Estimated by a model fitted to DFT

When an interstitial Mn atom immediately neighbouring substitutional C on the Ga site in zinc-blende GaP [F-43m] is calculated with ML-HSE06 (remark: shallow levels aren't counted), the E_C − ε(0/-1) is 0.32 eV.

When Cl on O's site next to S on O's site in bixbyite Sc2O3 is calculated with ML-HSE06 (remark: shallow levels aren't counted), the transition level below conduction band (+3/+1) is 3.84 eV.

When the complex formed by substitutional platinum on the carbon site and substitutional vanadium on the silicon site in 4H-SiC [P63mc] is calculated with estimated DFT-HSE06 (remark: shallow levels aren't counted), the transition level below conduction band (+2/+1) is 2.64 eV.

When Al replacing Hf adjacent to vanadium in an interstitial position in monoclinic HfO2 is calculated with ML-HSE06 hybrid DFT (remark: shallow levels aren't counted), the Ec − ε(+/2+) is 2.78 eV.

We ran surrogate HSE06 on an interstitial Si atom and a single N atom replacing O on neighbouring sites in α-quartz SiO2 (remark: shallow levels aren't counted) and found that its E_C − ε(+1/-1) is 1.64 eV.

When Fe substituting for Ge and the S-on-Ge substitution side by side in zinc-blende SiGe [F-43m] (an ordered alloy) is calculated with ML-HSE06 (remark: shallow levels aren't counted), the E_C − ε(+2/+1) is 0.55 eV.

We ran ML-predicted HSE06 on Al on Mg's site next to In on Mg's site in rock-salt MgO (remark: shallow levels aren't counted) and found that its +2/+1 transition level relative to the CBM (downward) is 0.91 eV.

When a nearest-neighbor pair of interstitial cobalt and niobium replacing a titanium atom in rutile TiO2 is calculated with ML-HSE06 (remark: shallow levels aren't counted), the +3/+2 thermodynamic level below the CBM is 1.19 eV.

We ran ML-estimated HSE06 on the La_Si-Y_Si complex in hafnon (HfSiO4) (remark: shallow levels aren't counted) and found that its distance of the -1/-2 level below the conduction band is 5.27 eV.

We ran surrogate HSE06 on P occupying one La site and Ca substituting for La side by side in rhombohedral LaAlO3 (remark: shallow levels aren't counted) and found that its -3/-4 level below the conduction band minimum is 0.22 eV.

We ran ML-HSE06 on Li on In's site next to interstitial Mn in zinc-blende InP (remark: shallow levels aren't counted) and found that its transition level below conduction band (0/-1) is 0.13 eV.

When the C_O-Fe_In complex in bixbyite In2O3 is calculated with ML-HSE06 (remark: shallow levels aren't counted), the transition level below conduction band (+6/+5) is 2.4 eV.

We ran estimated HSE06 on Cu on Al's site next to Ge on Al's site in sapphire (Al2O3) (remark: shallow levels aren't counted) and found that its transition level below conduction band (+1/0) is 7.04 eV.

When the V_C-Co_i complex in diamond (C) is calculated with ML-predicted HSE06 (remark: shallow levels aren't counted), the transition level below conduction band (+1/0) is 4.67 eV.

When Te at a site normally held by O next to substitutional Al on the Zr site in monoclinic ZrO2 is calculated with ML-HSE06 (remark: shallow levels aren't counted), the transition level below conduction band (+1/-1) is 2.92 eV.

We ran estimated HSE06 on a complex of a single Ge atom replacing Ga and As at a site normally held by Ga at nearest-neighbour separation in alpha-GaN (remark: shallow levels aren't counted) and found that its charge transition level (+3/+1) below the conduction band minimum is 1.23 eV.

We ran estimated HSE06 on N replacing an O atom next to an extra, interstitial Na atom in wurtzite ZnO [P63mc] (remark: shallow levels aren't counted) and found that its CBM-referenced depth of ε(+4/+1) is 2.46 eV.

We ran ML-estimated HSE06 on S occupying one Si site immediately neighbouring the Ag-on-Si substitution in silicon (remark: shallow levels aren't counted) and found that its CBM-referenced depth of ε(+1/0) is 0.73 eV.

We ran surrogate HSE06 on Ag on the Zn site paired with Mg at a Zn site in zinc-blende ZnS (remark: shallow levels aren't counted) and found that its distance of the +1/0 level below the conduction band is 3.37 eV.

We ran ML-HSE06 on a N atom occupying an O site next to an O atom at an interstitial site in β-Ga2O3 (remark: shallow levels aren't counted) and found that its 0/-1 transition level relative to the CBM (downward) is 1.64 eV.

When a nearest-neighbor pair of phosphorus in place of one aluminum atom and lanthanum on the aluminum site in wurtzite AlN is calculated with surrogate HSE06 (remark: shallow levels aren't counted), the charge transition level (+2/0) below the conduction band minimum is 1.77 eV.

When the C_Si-C_Si complex in β-Si3N4 [P63/m] is calculated with ML-predicted HSE06 (remark: shallow levels aren't counted), the transition level below conduction band (+1/0) is 4.46 eV.

When a Be atom occupying a Hf site next to a C atom occupying an O site in HfZrO4 [Pc] (an ordered alloy) is calculated with ML-predicted HSE06 (remark: shallow levels aren't counted), the +2/0 level below the conduction band minimum is 1.95 eV.

When substitutional In on the La sublattice paired with substitutional O on the La sublattice in hexagonal La2O3 is calculated with ML-HSE06 (remark: shallow levels aren't counted), the energy of the +1/-1 transition below the conduction band bottom is 2.65 eV.

When a single N atom replacing O with F at a site normally held by O as its nearest neighbour in cuprite (Cu2O) is calculated with ML-HSE06 (remark: shallow levels aren't counted), the energy of the 0/-2 transition below the conduction band bottom is 0.61 eV.

We ran ML-HSE06 on a C atom occupying a S site next to a Mg atom occupying a Mo site in 2H-MoS2 (remark: shallow levels aren't counted) and found that its distance of the -1/-2 level below the conduction band is 0.54 eV.